Values estimated by a neural network for real and hypothetical materials:

[ML-r2SCAN meta-GGA] Al2HfIr4Si3 [P-4m2]: interband contribution to ε2 at 3 eV = 13.7